Cd4Al6O13 (R-3, #148) / ML-DFT-r2SCAN / bulk modulus: 141 GPa
LaIr3 (Pm-3m, #221) / ML-DFT-r2SCAN / bulk modulus: 205 GPa
LaV7Cr8Mo12 (Cm, #8) / ML-DFT-r2SCAN / bulk modulus: 180 GPa
HoRh2Si2 (I4/mmm, #139) / ML-DFT-r2SCAN / bulk modulus: 172 GPa